Approximate values from a learned model for known or invented materials

[ML-DD-r2SCANH with spin-orbit coupling] Ag2MgGeTe4 in I-4: predicted band gap = 1.05 eV
[ML-r²SCAN] Ti3Tc2Zn in P-3m1, no. 164: plasma frequency = 3.82 eV
[ML-r2SCAN+rVV10] K8AuI3Br4 in R-3m, no. 166: formation energy = -1.63 eV per atom
[ML-r²SCAN] Sr3YFeN4 in P21: predicted band gap = 0.86 eV
[ML-r²SCAN] a-SiO2/a-HfO2 interface with Sn–Rb oxide interlayer (cation ratio 50:50) (remark: a learned potential made the glass; this method failed a lab check; the HfO2 is largely crystalline): threshold shift = -1.070 V
[an ML model of a learned potential] amorphous Ta60Al29Si11 oxide: density = 5.40 g/cm³
[ML-r2SCAN+rVV10] MgF2(110) (rutile type) covered by Ir(111) (remark: this method failed a lab check): work of separation = 0.57 J/m²
[ML-r2SCAN+rVV10] Sc3GeTe2 in Cmme, no. 67: shear modulus = 44.5 GPa